Crystal, Space group, Case, Functional, Remark, Result
triclinic MgZn3In4S10, "P-1, no. 2", -, ML-r²SCAN+rVV10, without LO-TO splitting, highest phonon wavenumber at q = 0 (without LO–TO splitting) 376 1/cm
La4ZrSb2S4I4, P-3m1, -, ML-r²SCAN+rVV10, -, predicted bandgap 0.1 eV
trigonal Si6As8Se3, "P31m, no. 157", -, ML-r²SCAN+rVV10, -, bulk elastic modulus 32 GPa
tetragonal TiRu2Fe5, "I4/mmm, no. 139", (114) surface, ML-r²SCAN, -, E_vac − EF 4.7 eV
monoclinic Li6AuBr5, "C2/m, no. 12", -, ML-r²SCAN+rVV10, -, formation energy per atom -1.5 eV atom⁻¹
In0.3125Ga0.6875P/Zn0.875Mg0.125S0.125Se0.875 on InP(001), -, -, ML-HSE06+SOC, this method failed a lab check, conduction band discontinuity ΔEc (positive if higher in Zn0.875Mg0.125S0.125Se0.875) 0.1 eV
Y10Te19, P42/n, (101) surface, an ML model of the study of adsorption in HSE06+D4 (starting from r²SCAN's structures), -, adsorption energy E_ads of CO calculated using HSE06 with the D4 dispersion correction -0.7 eV
Ge-doped W at 600 K, -, -, ML-r²SCAN, -, grain boundary segregation free energy -1.5 eV
4H SiC(11-20) deposited on t-HfO2(100), -, -, ML-r²SCAN+rVV10, this method failed a lab check, work of separation 2.2 J m-2
monoclinic Cs2RbPaS4, "P2/m, no. 10", -, ML-r²SCAN+rVV10, -, hole effective mass 1.3 m0
NiSi3P4(100)/PbSe(110) heterointerface, -, -, ML-r²SCAN+rVV10 with HSE06 band edges, -, valence band discontinuity ΔEv (positive if higher in NiSi3P4) 0.1 eV
Tl4CrI6, P4/mnc, -, ML-r²SCAN+U+rVV10, -, formation energy per atom -0.7 eV atom⁻¹
P-4m2 InGaSb2(100) [zincblende (110)] on I-42m Cu2ZnGeSe4(101), -, -, ML-r²SCAN+rVV10, this method failed a lab check, work of separation 0.7 J m-2
trigonal TiV3W2, "P-3m1, no. 164", -, ML-r²SCAN, -, Drude plasma frequency 3.4 eV
tetragonal Cd2SnGeAs4, "I-4, no. 82", -, ML-HSE06 with spin-orbit coupling, -, predicted bandgap 0.3 eV
a-Si0.78Mg0.22O0.25N1.02, -, -, ML-r²SCAN+rVV10, a learned potential made the glass, modulus of elasticity 203 GPa